{"formula": "La2SiBN3O2", "sg": "Fmm2", "case": "at 300 K", "xc": "ML-DFT-r2SCAN", "isotopically pure lattice thermal conductivity [W/(m K)]": 4}